compound & space group & theory & valence-band hole effective mass [mₑ] \\
\hline
monoclinic Cs2CuSbSe3 & P21/c & ML-r²SCAN & 3.7 \\
trigonal potassium beryllium indium fluoride (KBe2In3F8) & P-3m1 & ML-r²SCAN & 3.15 \\
trigonal lead manganese chloride (PbMn2Cl6) & P-31m & ML-r2SCAN+U+rVV10 & 2.43 \\
monoclinic potassium hexachloroniobate(V) & C2/c & ML-r2SCAN+rVV10 & 5.1 \\
tetragonal Cs4Na2MgPt2Br12 & P4/mmm & ML-r²SCAN & 4.1 \\
monoclinic NaSr3Y4Ga4RuO17 & Cm & ML-r²SCAN & 11.3 \\
monoclinic BeTeF & C2/m & ML-r2SCAN+rVV10 & 0.42 \\
C6H22N2O6As2 & P21/c & ML-r2SCAN+rVV10 & 14.1 \\
rhombohedral francium yttrium selenide (FrYSe2) & R-3m & ML-r2SCAN+rVV10 & 0.77 \\
rhombohedral BaSrCd2O2Se2 & R3 & ML-r²SCAN & 1.37 \\
monoclinic cesium yttrium neptunium sulfide (Cs2Y2NpS6) & C2/m & ML-r2SCAN+rVV10 & 12.5 \\
monoclinic MgGa2SbBrO5 & C2 & ML-r²SCAN & 2.82 \\